Estimated by a model fitted to DFT

{"formula": "Sr2NBr(10-11) (R-3m) with a RbO(011) (Immm) overlayer", "xc": "surrogate r2SCAN+rVV10", "work of separation [J/m²]": 0.29}